1. Cr4VO12 (space group C2/c): ML-r2SCAN+U largest site-resolved magnetic moment 1.39 μ_B
2. SnCo₈GeAs₆ (space group Amm2): ML-r²SCAN largest site-resolved magnetic moment 0.78 μ_B